Rough figures, taken from calculations and perturbed at random

approximate HSE06 predicts that the Be-Be pair (Be_Al–Be_Al) in wurtzite aluminium nitride (P63mc, hexagonal) (remark: the host may rearrange around Be_Al–Be_Al(+1)) has a transition level below conduction band (+1/-1) of 4.65 eV.